Machine-learned estimates follow: all values approximate what the named method would give, and none is a calculation or measurement. Some random noise has been added.

ML-predicted HSE06 puts the interstitial-to-cluster binding energy for the complex formed when the Nb_i defect joins a vacancy decorated with four Zn on adjacent substitutional sites in diamond-cubic germanium (remark: all defects neutral) at about 2.4 eV.
In this work, the relaxed work of separation (impurity left on the energetically preferred surface) for an overlayer of Ag (001) on W-terminated WC (0001) with F at a coverage of 2/3 ML at the buried interface (remark: this method has passed no lab check, and failed one on pairs that react) at the ML-predicted r²SCAN+rVV10 level is 1.0 J/m2.
The ML-predicted HSE06 value of the complex binding energy (positive = bound) for neutral defects for Pd_i-Si_La in rhombohedral lanthanum aluminate is about 4.4 eV.
Going by ML-predicted r²SCAN+rVV10, the relaxed work of separation (impurity left on the energetically preferred surface) for Au (111) bonded to Ni2Si (210) with H at an areal density of 6.4 nm^-2 in between (remark: this method has passed no lab check, and failed one on pairs that react) should be 1.80 J/m2.
If you need the pairing energy (energy released on pairing) for neutral pair from neutral constituents for a lithium-on-zinc substitution complexed with a lithium-on-zinc substitution in wurtzite zinc oxide, ML-predicted HSE06 gives 0.24 eV.
System: α-Ge containing one Li atom in an interstitial position attached to the S4V complex; functional: ML-predicted HSE06; trap binding energy (last interstitial only, all species neutral, positive if trapped): 1.3 eV.
System: the La (001)-on-Hf-terminated SrHfO3 (101) interface carrying S at 13.6 atoms per nm² (remark: not checked against measurements); functional: ML-predicted r2SCAN; separation energy per unit area (after relaxation, impurity kept on the side that minimizes the energy): 0.64 J/m2.
Method: ML-predicted r2SCAN; property: segregation energy (negative when the best interface site is more stable than a site inside the semiconductor); structure: substitutional Be on the Si site placed at the TaB2 (AlB2 type)-on-SiGe (110) interface (remark: an idealized interface); value: -1.2 eV.
ML-predicted HSE06 trap binding energy (last interstitial only, all species neutral, positive if trapped) for a single SeV defect in α-germanium with the F_i defect attached: 1.79 eV.
For a system consisting of an added Ru atom on top of the layer and Sb occupying one Mo site on neighbouring sites in 1L MoTe2, the ML-predicted HSE06 pair binding energy (energy of the isolated neutral defects minus that of the neutral pair) is about 2.4 eV.
For the Sn_Si substitutional defect at the Si (001) face beneath a layer of Li (remark: an idealized interface), ML-predicted r2SCAN gives the energy of segregation (dopant at the optimal interface site minus dopant in the semiconductor) as about -1.5 eV.
When Ba on Si's site next to Ru on Ge's site in zinc-blende SiGe (F-43m, an ordered alloy) is treated with ML-predicted HSE06, the binding energy (positive if they attract) (between neutral defects) is 1.7 eV.
The value we adopt for the ML-predicted r2SCAN segregation energy (negative when the best interface site is more stable than a site inside the semiconductor) of the Co_i defect at the Ge (001) face beneath a layer of PdSi (remark: an idealized interface) is -2.7 eV.
We consider the Sc_Si–V_N center in sinoite (disilicon dinitride oxide), for which the ML-predicted HSE06 pairing energy (neutral pair from neutral constituents, positive if bound) is 3.20 eV.
If ML-predicted HSE06 is used for diamond cubic Si (Fd-3m) containing interstitial Pt attached to a complex of one vacancy and three Se on adjoining lattice sites, the resulting neutral-interstitial binding energy is 1.5 eV.
Using ML-predicted HSE06, we find that the binding energy Eb (positive means attraction) for neutral pair from neutral constituents for a Hf–Ni defect pair (Hf_Mg–Ni_Mg) in B1 MgO is 2.84 eV.
When a vacancy of O next to interstitial W in ceria (CeO2) (Fm-3m) is treated with ML-predicted HSE06, the pair binding energy (positive means attraction) for neutral pair from neutral constituents is about 0.8 eV.
ML-predicted r²SCAN+rVV10 predicts the work of separation for W (110) on TaN-terminated tungsten carbide-type TaN (10-11) with a sheet density of 4.4e14 H atoms per cm² trapped beneath the film (remark: this method has passed no lab check, and failed one on pairs that react) to be about 4.0 J/m2.
